Surrogate-model predictions

- monoclinic ZrO2 in P21/c, No. 14, complex of an interstitial Mn atom and a Ca substitutional on Zr: ML-predicted HSE Eb (energy released on pairing) for Fermi level at the host's own trapped hole's level 0.18 eV